Surrogate-model predictions

According to ML-predicted r2SCAN+rVV10, TaN(10-10) (P-6m2) grown on Cu3Au-type NbIr₃(110) has a W_sep of 3.28 J/m2.

At the ML-predicted r2SCAN+rVV10 level, Pm-3m SrMg(111) on Fm-3m LaSe(100) shows a W_sep of 0.88 J/m2.